Estimates, from a fitted model

# ML-estimated elastic constant C12 [gigapascals]
PdNbV | 151
YbGaAs2 | 33.4
Sm1.6Er0.4O3 | 97
Rb6AlHg3PO10 | 30.3
Fe0.46Mn0.54 [Fm-3m] | 92
Re0.96W0.04 | 273
Ce2MnSn2O9 | 102
FeCS3 | 39.6
Pt0.19Rh0.81 | 200
Pt4Ni | 207
Fe3GdTe6 | 24.7
NbAl12 | 52
Li2La3Cl11 | 24.2
InSe2 | 25.2
CeSn | 33.6
Ho0.95Zr0.05 | 27.7